Surrogate-model predictions

Fm-3m Cu(110) on Pnma CoB(110)
functional: ML-predicted r2SCAN+rVV10
work of separation per unit area: 3.48 J/m2